* Ga$_{0.5}$Al$_{0.5}$As/Al$_{0.9375}$Ga$_{0.0625}$As, pseudomorphic on GaAs(001): ML-HSE06 + spin-orbit coupling (remark: this method failed a lab check) valence band discontinuity ΔE$_{v}$ (positive if higher in Al$_{0.5}$Ga$_{0.5}$As) 0.26 eV
* GaSb$_{0.75}$As$_{0.25}$/Hg$_{0.5625}$Cd$_{0.4375}$S$_{0.5625}$Se$_{0.4375}$, pseudomorphic on InP(001): ML-HSE06 + spin-orbit coupling (remark: this method failed a lab check) valence band discontinuity ΔE$_{v}$ (positive if higher in GaAs$_{0.25}$Sb$_{0.75}$) 1.12 eV
* AlSb/In$_{0.9375}$Al$_{0.0625}$As$_{0.5}$P$_{0.5}$, pseudomorphic on InP(001): ML-HSE06 + spin-orbit coupling (remark: this method failed a lab check) valence band discontinuity ΔE$_{v}$ (positive if higher in AlSb) 0.65 eV
* GaN/In$_{0.1875}$Al$_{0.4375}$Ga$_{0.375}$N, pseudomorphic on AlN(0001): ML-HSE06 + spin-orbit coupling (remark: this method failed a lab check) valence band discontinuity ΔE$_{v}$ (positive if higher in GaN) 0.04 eV